Provenance: each value below was estimated by a machine-learned model emulating the named method, and none was calculated or measured. Some random noise has been added.

Result for interstitial Fe next to interstitial Li in rutile SnO2 (P42/mnm), ML-HSE06 hybrid DFT level, E_bind for neutral pair from neutral constituents (positive = bound): 0.6 eV.
Density functional theory with ML-HSE06 hybrid DFT puts the complex binding energy (neutral pair from neutral constituents, positive if bound) for the P–Ba complex (P_Si–Ba_Si) in 4H-SiC (P63mc, hexagonal) at about 2.6 eV.
With exchange and correlation described by ML-HSE06 hybrid DFT, the defect-pair binding energy (all species neutral, positive for attraction) for the 1NN complex of one oxygen atom adsorbed on the sheet with an added nickel atom on top of the layer in ML MoS2 is 1.1 eV.
For the complex binding energy for neutral defects (positive means attraction) of the Nb(i)–Zn(i) center in alpha-gallium nitride, ML-HSE06 hybrid DFT yields 1.3 eV.
We consider the Sr_Mo–Cl_i complex in 2H-MoS2, for which the ML-HSE06 hybrid DFT association energy (positive = bound) for neutral defects is 1.1 eV.
Entry for Be replacing Mg paired with a Li interstitial defect in magnesium oxide: ML-HSE06 hybrid DFT association energy for neutral pair from neutral constituents (positive means attraction) = 2.7 eV.
Within the ML-HSE06 hybrid DFT approximation, the binding energy (positive if they attract) (between neutral defects) for In on Sc's site next to S on O's site in cubic Sc2O3 (Ia-3) takes the value 0.9 eV.
